Surrogate-model predictions for known or invented materials:

[ML-r2SCAN+rVV10] Th4CN3 [No. 139], (116) slab: work function Φ = 2.2 eV
[ML-r2SCAN meta-GGA] In2CuPd9 [No. 123], single Pd ↔ In site swap, charge: 0: close anti-site pair energy = 0.2 eV
[ML-r2SCAN meta-GGA] CoInVAlTa [No. 216], (210) slab: specific surface energy = 1.9 J/m²
[ML-r2SCAN+rVV10 with HSE06 band edges] ZrN(100)/single-layer HfSe2 (remark: this method failed a lab check): barrier height Φ_Bn = 0.1 eV
[ML-r2SCAN+rVV10 with HSE06 band edges] tetragonal FePt(100) on tetragonal KN3(112) (remark: this method failed a lab check): barrier height Φ_Bn = 2.3 eV
[ML-r2SCAN meta-GGA] Tb2Hf2O7 [Fd-3m], (100) surface: specific surface energy = 1.7 J/m²
[ML-r2SCAN+rVV10] In6CN2 [No. 12]: predicted electronic band gap = 0.0 eV
[ML-HSE06 hybrid DFT] Sn3PrLiS2O12 [No. 159], (10-10) slab, from the bulk band edges (remark: 4f levels left out): valence band maximum below the vacuum level = 6.6 eV
[ML-r2SCAN meta-GGA] lutetium borate [No. 176], (0001) slab: specific surface energy = 1.2 J/m²
[ML-r2SCAN+rVV10] cubic perovskite RbCaF3(110)/α-Li2O(111) interface (remark: this method failed a lab check): work of separation per unit area = 0.4 J/m²
[ML-r2SCAN+rVV10] glassy As14Sb66Te14S6 (at.%) (remark: a learned potential made the glass): density (d) = 5.9 g/cc
[ML-r2SCAN with HSE06 band edges] InCuSiS4 [No. 82], Sn at the In position (Sn_{In}) (remark: further charges may be stable): (0/+1) CTL above the VBM = 1.6 eV
[ML-r2SCAN+rVV10] Sc2Ti5BiSbAs [R3m], (11-20) surface: specific surface energy = 1.5 J/m²
[ML-r2SCAN+rVV10 with HSE06 band edges] cubic BAs(111)B on an orthorhombic GeSe(001) substrate: ΔE_v (BAs relative to GeSe) = 0.3 eV
[ML-r2SCAN+rVV10] B2 NdZn(100)/orthorhombic Na3AgO2(001) interface (remark: this method failed a lab check): work of separation per unit area = 1.7 J/m²
[ML-r2SCAN+rVV10] tetragonal CoPt(001)/CsCl-type YAg(110) interface (remark: this method failed a lab check): work of separation per unit area = 3.9 J/m²